According to ML-r²SCAN+rVV10 with HSE06 band edges, the Sr₂TiO₄(001)/Al₄CO₄(010) heterojunction has a valence offset (film less substrate) of 1.4 eV.
At the ML-r²SCAN+rVV10 level, melt-quenched amorphous Si₂₄.₄P₇.₄Li₃.₅O₅₅.₆N₉ (remark: a learned potential made the glass) shows a Young's modulus of 78 GPa.